Surrogate-model predictions for real and hypothetical materials

We ran ML-r2SCAN on a-Si$_{83}$Ga$_9$Ta$_8$ (remark: a learned potential made the glass) and found that its formation energy is 0.2 eV/atom.
When amorphous Hf68Si19Ta7Zr6 oxide is calculated with ML-r²SCAN+rVV10 (remark: a learned potential made the glass), the formation energy is -3.5 eV/atom.